Estimated by a model fitted to DFT

| formula | functional | remark | interfacial work of separation [J m⁻²] |
|---|---|---|---|
| cubic thorium mononitride (100)/rhombohedral thallium antimony telluride (11$\bar{2}$0) | estimated r2SCAN+rVV10 | this method failed a lab check: work of separation | 1.38 |